Note: every value here is a machine-learned estimate of the named method's result; none was calculated or measured. Some random noise has been added.

If ML-r2SCAN is used for Ag at an interstitial site located at the Ge(001)/amorphous La0.6Al0.4O1.5 boundary (remark: an idealized interface; a learned potential made the glass), the resulting bulk-to-interface transfer energy (dopant energy at the best interface site minus that in the semiconductor) is about -2.01 eV.
What does ML-r2SCAN give for the solute segregation energy (energy with the dopant at its preferred interface site less that with it in the semiconductor) of an interstitial Pd atom located at the Ge(110)/ErSi boundary (remark: an idealized interface)? -2.03 eV.
We consider FeB-type HfSi(210) covered first with 1.4e15 Zr atoms per square centimetre and then with Nb(110) (remark: not checked against measurements), for which the ML-r2SCAN relaxed work of separation is about 2.96 J/m2.
The table lists the ML-r2SCAN+rVV10 interfacial work of separation for Ag(001) deposited over 5.1 O atoms per square nanometre on fluorite-type BaF2(111) (remark: this method failed a lab check: a work of adhesion's change between two substrates) as about 0.5 J/m2.
Density functional theory with ML-HSE06 puts the defect binding energy (pair and separate parts all uncharged, positive means bound) for Hf at an interstitial site in the first coordination shell of interstitial Mo in zinc-blende ZnTe at 1.1 eV.
